crystal; symmetry; system; method; remark; result
triclinic CaMgNi4O12Te2; No. 2; -; ML-HSE06; -; predicted E_g 3.73 eV
Ti4NiC4N; I4/m; (310) surface; ML-r2SCAN; -; electron work function 4.28 eV
monoclinic GaO10PaSr2Zr2; No. 14; -; ML-r2SCAN; -; electronic part of the relative permittivity at the r²SCAN level 4.12
Ta0.6La0.4O1.8P0.2 gate dielectric on Si; -; -; ML-r2SCAN with hybrid band edges; "a learned potential made the glass; this method failed a lab check"; conduction band discontinuity (barrier for electrons) 1.45 eV
monoclinic Cu2O3V; No. 11; -; ML-r2SCAN+rVV10; -; predicted E_g 0.00 eV
CaAg/InAlP2(001); -; -; ML-r2SCAN with HSE06 band edges; this method failed a lab check; n-type SBH 0.73 eV
interface of In0.125Ga0.875As0.6875P0.3125 with InAs on GaAs(001); -; -; ML-HSE06 with spin–orbit coupling; this method failed a lab check; valence band offset E_v(In0.125Ga0.875As0.6875P0.3125) − E_v(InAs) -0.45 eV
cubic MgNiRhZn; No. 216; -; ML-r2SCAN; -; predicted E_g 0.00 eV